Estimates, from a fitted model

For each compound: ML-estimated high-frequency permittivity; ML-estimated volume per atom [Å³ per atom]; ML-estimated band gap [electronvolts]; ML-estimated melting point [K]; ML-estimated highest zone-centre phonon frequency [cm⁻¹]
Fe0.76Cu0.24In2S4 = 7.4 21.7 1.2 1300 376
Re3N7 (Im-3m) = 11.7 11.94 1.2 1500 1002
Ga1.2Al0.8O3 = 3.35 9.64 5.9 2000 781
La2MnBaO6 = 4.90 14.34 2.0 2100 675
TmSbO4 = 3.76 12.36 4.2 2000 781
TiNF = 6.5 11.14 2.1 1600 750
ZnLu2S4 (Fd-3m) = 5.4 22.5 2.5 1800 351
Zr6As13S20 = 8.4 22.8 1.6 1100 383